Machine-learned estimates follow: all values approximate what the named method would give, and none is a calculation or measurement. Some random noise has been added.

We report the surrogate HSE06 pair binding strength (energy by which the neutral pair lies below its separate neutral constituents) for the W interstitial with the C_i defect as its nearest neighbour in cubic BN as 4.4 eV.
Result for the P_Si substitutional defect at the Si(001) face beneath a layer of MoN (remark: an idealized interface), surrogate r2SCAN level, best-site segregation energy: -1.4 eV.
According to surrogate HSE06, the association energy (energy released on pairing, with all species neutral) for the first-neighbour pair formed by the Pd_Si substitutional defect and one Co atom in an interstitial position in silicon equals 2.2 eV.
As for the Cu(111)/K2NiF4-type Sr2TiO4(001) boundary decorated with 4.0 atoms/nm² of C (remark: not checked against measurements), the relaxed adhesion energy (work per area to split the interface, minimized over which surface keeps the impurity) with surrogate r2SCAN comes out at about 0.97 J/m².
The defect-pair binding energy (all species neutral, positive for attraction) that surrogate HSE06 assigns to the Zr-on-Si substitution immediately neighbouring an extra Co atom between lattice sites in Si (Fd-3m) is 1.3 eV.
Based on surrogate HSE06, the neutral complex binding energy for the nearest-neighbour pair of substitutional Mn on the Si site and a single Pt atom replacing Si in Si is estimated at 0.7 eV.
In the case of As occupying one Ge site at the boundary between Ge(001) and a film of Ir2Si (remark: an idealized interface), the segregation energy from surrogate r2SCAN is -1.4 eV.
In surrogate HSE06, the total complex binding energy (summed formation energies of the neutral constituents minus that of the neutral cluster) associated with the vacancy-dopant cluster Sb2Zn2V in Si is about 7.3 eV.
Question: For the nearest-neighbour configuration of Co occupying one Ge site and P occupying one Ge site in SiGe, ordered as zinc blende (the real alloy is random), what is the pair binding energy (neutral charge states, negative if unbound) in surrogate HSE06? Answer: 1.5 eV.
For a pair of adjacent defects in germanium comprising Cd on a host lattice site and a substitutional vanadium atom, the defect-pair binding energy (all species neutral, positive for attraction) expected from surrogate HSE06 is 0.5 eV.
[surrogate r2SCAN] The segregation energy per atom (most stable interface position minus a position inside the semiconductor) for an interstitial Ti atom at the buried interface of VN-covered Si(001) (remark: an idealized interface) is -2.80 eV.
According to surrogate r2SCAN+rVV10, the separation energy per unit area (after relaxation, impurity kept on the side that minimizes the energy) for FeB-type TiSi(001) coated with K(110), with 2.43 ML of H at the boundary (remark: this method has passed no lab check, and failed one on pairs that react) equals about 0.99 J/m².
